ML-r²SCAN with HSE06 band edges gives Sn incorporated on the In sublattice in In6LiSr12SbO24 (P21/c, #14) (at the allowed chemical potentials that minimize its formation energy) (remark: further charges may be stable) a formation energy with the Fermi level at midgap of -0.40 eV.

ML-r2SCAN gives amorphous Ge23P23Si10Ga44 (remark: a learned potential made the glass) a low-frequency dielectric constant of 17.9.

ML-r2SCAN predicts that a-SiO2/(Rb,In)Ox/a-HfO2 (Rb:In = 75:25 in the interlayer) (remark: a learned potential made the glass; this method failed a lab check; the HfO2 is largely crystalline) has a shift in threshold voltage of -1.706 V.

ML-DD-r²SCANH with spin-orbit coupling predicts that Ag2Rh3SbO8 (P4332) has an estimated band gap Eg of 2.40 eV.

ML-r2SCAN predicts that RaSiO3 (C2/c, #15) (remark: without LO-TO splitting) has a highest-frequency Γ mode without LO–TO splitting of 1081 cm^-1.

ML-r²SCAN+rVV10 predicts that YRb2CsBr6 (P21/c, #14) has an effective mass of holes of 13.7 m0.

ML-r2SCAN predicts that Ga21In2Si6B6 (Cmce, #64) has a heat of formation of 0.05 eV/atom.

ML-HSE06 with spin–orbit coupling predicts that the Al0.5Ga0.5As0.4375Sb0.5625/InxAl1−xAs (x = 0.25) heterojunction (substrate: InP(001)) (remark: this method failed a lab check) has a CBO (second layer relative to the first layer) of -0.22 eV.